Surrogate-model predictions

* Pmmn TaNi3(001) on I4/mcm Ta2Ni(110): estimated r²SCAN+rVV10 W_sep 5.5 J m⁻²
* Fm-3m La(100) on F-43m TaRuSb(100): estimated r²SCAN+rVV10 (remark: this method failed a lab check: work of separation) W_sep 2.5 J m⁻²